- a-ZrSiAs (atomic ratio Zr:Si:As = 62:23:15): ML-r²SCAN+rVV10 (remark: a learned potential made the glass) formation energy per atom -0.77 eV per atom